Surrogate-model predictions

| compound | symmetry | system | theory | remark | result |
|---|---|---|---|---|---|
| wurtzite gallium nitride | - | complex formed by Hf on the Ga site and C on the N site | surrogate HSE | shallow levels aren't counted | (0/1+) defect level above the top of the valence band 0.32 eV |
| HfZrO4 | Pc | Sr on Zr's site next to interstitial H, an ordered alloy | ML-estimated HSE | shallow levels aren't counted | (3-/1-) defect level above the top of the valence band 4.07 eV |
| monoclinic hafnia | - | complex formed by an O vacancy and N on the O site | ML-estimated HSE | - | complex binding energy for N_{O}¹⁻ + V_{O}²⁺ -> (N_{O}–V_{O})¹⁺ (> 0 is attractive) 0.85 eV |
| anatase titanium dioxide | - | complex formed by Sr on the Ti site and Hf on the Ti site | ML-HSE | shallow levels aren't counted | (0/1+) defect level above the top of the valence band 0.86 eV |